Surrogate-model predictions for real and hypothetical materials:

[ML-HSE06 + spin-orbit coupling] GaAs–In₀.₂₅Al₀.₅₆₂₅Ga₀.₁₈₇₅As heterointerface (substrate: In₀.₃₇₅Al₀.₆₂₅As(001)) (remark: this method failed a lab check): valence band offset E_v(GaAs) − E_v(In₀.₂₅Al₀.₅₆₂₅Ga₀.₁₈₇₅As) = 0.40 eV
[ML-HSE06 + spin-orbit coupling] InₓGa₁₋ₓAs (x = 0.0625)–ZnₓCd₁₋ₓS (x = 0.4375) heterointerface (substrate: GaAs(110)) (remark: this method failed a lab check): valence band offset E_v(In₀.₀₆₂₅Ga₀.₉₃₇₅As) − E_v(Zn₀.₄₃₇₅Cd₀.₅₆₂₅S) = 1.54 eV
[ML-HSE06 + spin-orbit coupling] GaAs₁₋ₓSbₓ (x = 0.4375)–ZnSe₁₋ₓTeₓ (x = 0.25) heterointerface (substrate: AlAs₀.₁₂₅P₀.₈₇₅(110)) (remark: this method failed a lab check): valence band offset E_v(GaAs₀.₅₆₂₅Sb₀.₄₃₇₅) − E_v(ZnSe₀.₇₅Te₀.₂₅) = 1.14 eV
[ML-HSE06 + spin-orbit coupling] Hg₀.₃₁₂₅Zn₀.₆₈₇₅S₀.₇₅Se₀.₂₅–HgₓZn₁₋ₓSe (x = 0.5625) heterointerface (substrate: ZnSe(001)) (remark: this method failed a lab check): valence band offset E_v(Hg₀.₃₁₂₅Zn₀.₆₈₇₅S₀.₇₅Se₀.₂₅) − E_v(Hg₀.₅₆₂₅Zn₀.₄₃₇₅Se) = -0.59 eV